Estimated by a model fitted to DFT

According to ML-estimated r²SCAN+rVV10, P63/mmc Cr2AlC(0001) on P63/mmc Sr(10-10) has a work of separation (WoS) of 2.19 J/m^2. According to ML-estimated r²SCAN+rVV10, Fm-3m Pt(111) on P-421m BaS3(101) (remark: this method failed a lab check: work of separation) has a work of separation (WoS) of 1.35 J/m^2.